Estimated by a model fitted to DFT

We ran surrogate HSE06 on a Se_O substitution beside phosphorus replacing an oxygen atom in α-quartz SiO2 (space group P3221) and found that its complex binding energy, P_O(0) + Se_O(0) → P_O–Se_O(0) is 0.66 eV.
We ran ML-predicted HSE06 on Sc on the Al sublattice in the first coordination shell of Ti occupying one Al site in α-Al2O3 and found that its pair binding energy for a Fermi level at the conduction band's bottom is 0.26 eV.
We ran ML-predicted HSE06 on the 1NN complex of Se occupying one O site with Hf at a site normally held by Sn in rutile SnO2 and found that its binding energy (positive if they attract) (between neutral defects) is -0.08 eV.
When an interstitial vanadium atom neighboring a substitutional selenium atom in Si-I is calculated with ML-predicted HSE06, the pairing energy (energy cost of separating the pair) for Se_Si⁰ + vanadiumᵢ⁰ → (Se_Si–vanadiumᵢ)⁰ is 1.23 eV.
We ran surrogate HSE06 on a nearest-neighbor pair of interstitial F and a Ca atom occupying a Ga site in beta-Ga2O3 (space group C2/m) and found that its binding energy evaluated at the conduction band's bottom is 0.27 eV.
When P on La's site next to interstitial Co in hexagonal La2O3 (space group P-3m1) is calculated with ML-HSE06, the reaction energy gain for P_La(0) + Co_i(0) → P_La–Co_i(0) is 1.17 eV.
When Bi substituting for Ge paired with Hf substituting for Ge in germanium is calculated with ML-estimated HSE06, the binding energy (positive if they attract) (between neutral defects) is 0.11 eV.
When Li on the Ti sublattice directly beside an extra C atom between lattice sites in anatase TiO2 (space group I41/amd) is calculated with ML-HSE06, the binding energy (positive if they attract) (Fermi level at the conduction band's bottom) is 0.96 eV.
We ran ML-HSE06 on selenium at an oxygen site next to titanium on the hafnium site in ferroelectric orthorhombic HfO2 and found that its Fermi-level-dependent binding energy at mid-gap is 0.79 eV.
When substitutional Mg on the Zr site with Fe at a site normally held by Si as its nearest neighbour in ZrSiO4 (space group I41/amd) is calculated with ML-HSE06, the defect-pair binding energy for Fe_Si(0) + Mg_Zr(-2) → Fe_Si–Mg_Zr(-2) is 0.44 eV.
We ran estimated HSE06 on the N_O-N_i complex in wurtzite BeO (space group P63mc) and found that its binding energy of the neutral pair is 3.03 eV.
We ran ML-predicted HSE06 on Mg substituting for Ga as a nearest neighbour of Mg at a site normally held by Ga in zinc-blende GaAs and found that its energy lowering upon pairing, Mg_Ga(-1) + Mg_Ga(-1) → Mg_Ga–Mg_Ga(-2) is -0.32 eV.